Estimates, from a fitted model

Columns: ML-estimated bandgap [electronvolts]; ML-estimated modulus of compression [GPa]; ML-estimated melting temperature [K]; ML-estimated thermal conductivity [W/m·K]; ML-estimated atomic volume [Å³/atom]
Sr<sub>2</sub>ZnCo<sub>2</sub>S<sub>2</sub>O<sub>2</sub>: 1.4 77 1560 2.38 16.05
K<sub>4</sub>Br<sub>2</sub>S: 3.2 16 972 1.29 35.2
Ga<sub>0.8</sub>Sb<sub>1.2</sub>Se<sub>0.15</sub>: 0.63 50 860 2.78 28.0
EuScCuO<sub>3</sub> (europium scandium copper oxide): 2.2 120 1794 2.96 13.51
SrZrS0.61Se2.39: 1.5 61 1586 1.16 25.5
In<sub>0.04</sub>Ga<sub>0.96</sub>N (indium gallium nitride): 3.1 190 2166 52 11.66
EuCu2PbSe4: 1.0 52 1093 0.87 23.6
Ca<sub>0.8</sub>La<sub>0.2</sub>As (calcium lanthanum arsenide): 0.46 57 1816 1.44 25.8
Ca<sub>3</sub>Ag<sub>2</sub>Ge<sub>2</sub>S<sub>8</sub>: 2.7 51 1232 0.85 22.2
Tl(CH<sub>3</sub>)CH<sub>2</sub>: 3.7 12 405 1.92 11.69
CsTl<sub>0.846</sub>I<sub>0.054</sub>Cl<sub>3</sub>: 2.5 16 685 0.432 33.4
Sr<sub>0.92</sub>Ca<sub>0.08</sub>ZrO<sub>3</sub> (strontium calcium zirconium oxide) [Cmcm, #63]: 5.5 150 2701 3.76 13.72
Ca<sub>2</sub>BaSeO<sub>6</sub>: 4.1 110 1823 1.91 13.95
Rb<sub>2</sub>NaInCl<sub>6</sub> (rubidium sodium indium chloride) [Fm-3m, #225]: 4.7 21 922 0.96 28.0
Si<sub>0.25</sub>Ge<sub>0.75</sub>C: 2.7 200 2000 138 11.58
Ba0.5Eu0.5Cl2: 3.8 34 1098 1.09 28.5